Surrogate-model predictions

surrogate r2SCAN+rVV10 run on orthorhombic PtO2(010) with a cubic RhSi(100) overlayer (remark: this method failed a lab check: work of separation) finished: work of separation = 2.89 J/m²
surrogate r2SCAN+rVV10 run on tetragonal Sr4As2O(001) with a cubic V3Si(100) overlayer (remark: this method failed a lab check: work of separation) finished: work of separation = 2.03 J/m²